Machine-learning estimates (not calculations):

We ran ML-r2SCAN with hybrid band edges, after melting in r2SCAN on the a-NiTiO<sub>3</sub>/germanium interface (remark: this method failed a lab check) and found that its electron tunneling barrier is 1.53 eV.
When the a-La<sub>0.9</sub>Lu<sub>0.1</sub>S<sub>0.91</sub>N<sub>0.39</sub>/indium arsenide interface is calculated with ML-r2SCAN with hybrid band edges (remark: a learned potential made the glass; this method failed a lab check), the electron tunneling barrier is 2.12 eV.
When amorphous Al1O1.29N0.14 on InP is calculated with ML-r2SCAN with hybrid band edges (remark: a learned potential made the glass; this method failed a lab check), the electron tunneling barrier is 2.71 eV.
We ran ML-r2SCAN with hybrid band edges on the a-Sc<sub>0.8</sub>B<sub>0.2</sub>O<sub>1.5</sub>/4H-SiC interface (remark: a learned potential made the glass; this method failed a lab check) and found that its electron tunneling barrier is 0.94 eV.
We ran ML-r2SCAN with hybrid band edges on the a-Si<sub>0.8</sub>B<sub>0.2</sub>O<sub>1.63</sub>N<sub>0.18</sub>/gallium nitride interface (remark: a learned potential made the glass; this method failed a lab check) and found that its electron tunneling barrier is 4.07 eV.
When amorphous Zr0.8Er0.2O1.63N0.18 on monolayer MoS2 is calculated with ML-r2SCAN with hybrid band edges (remark: a learned potential made the glass; this method failed a lab check; 4f levels left out), the electron tunneling barrier is 2.14 eV.
When the a-HfO<sub>1.22</sub>N<sub>0.52</sub>/InAlAs<sub>2</sub> interface is calculated with ML-r2SCAN with hybrid band edges (remark: a learned potential made the glass; this method failed a lab check), the electron tunneling barrier is 1.26 eV.
We ran ML-r2SCAN with hybrid band edges on the a-Nb<sub>2</sub>Si<sub>2</sub>O<sub>9</sub>/InAlAs<sub>2</sub> interface (remark: a learned potential made the glass; this method failed a lab check) and found that its electron tunneling barrier is 0.82 eV.
When amorphous Zn0.7Ti0.3O1.3 on GaN is calculated with ML-r2SCAN with hybrid band edges (remark: a learned potential made the glass; this method failed a lab check), the electron tunneling barrier is 0.62 eV.
When amorphous Al0.5Sn0.5O1.07N0.46 on 4H-SiC is calculated with ML-r2SCAN with hybrid band edges (remark: a learned potential made the glass; this method failed a lab check), the electron tunneling barrier is -1.17 eV.
When the a-CaO/germanium interface is calculated with ML-r2SCAN with hybrid band edges (remark: a learned potential made the glass; this method failed a lab check), the electron tunneling barrier is 2.00 eV.
When amorphous Tb2Si2O7 on InGaP2 is calculated with ML-r2SCAN with hybrid band edges (remark: a learned potential made the glass; this method failed a lab check; 4f levels left out), the electron tunneling barrier is 2.68 eV.